These notes report only estimates from a machine-learned model of what the named methods would give, not calculations or measurements. Some random noise has been added.

Within the ML-hybrid DFT (HSE06) approximation, the complex binding energy (neutral defects, energy cost of separating the pair) for a Se-for-O substitution neighboring a Cu-for-Ti substitution in rutile TiO₂ (P4₂/mnm, tetragonal) takes the value 1.88 eV.
Note on the W_i-Au_i complex in zinc blende gallium antimonide (No. 216): pair binding energy (energy cost of separating the pair) for neutral pair from neutral constituents with ML-hybrid DFT (HSE06) is 0.7 eV.
ML-hybrid DFT (HSE06) puts the binding energy (positive if they attract) (between neutral defects) for a vacancy of Si next to Br on O's site in HfSiO4 (I41/amd) at about 8.4 eV.
ML-hybrid DFT (HSE06) puts the complex binding energy (neutral defects, positive = bound) for substitutional Br on the Se site complexed with Hf in an interstitial position (Br_Se–Hf_i) in ZnSe (zinc(II) selenide) at 0.0 eV.
Density functional theory with ML-hybrid DFT (HSE06) puts the complex binding energy (positive if bound) for neutral defects for the Ni-Se pair (Ni_Sn–Se_O) in cassiterite (tin(IV) oxide) at 1.4 eV.
What does ML-hybrid DFT (HSE06) give for the binding energy (positive if they attract) (between neutral defects) of the vacancy–copper complex (V_S–Cu_i) in molybdenite (MoS2) (P6_3/mmc)? 1.16 eV.
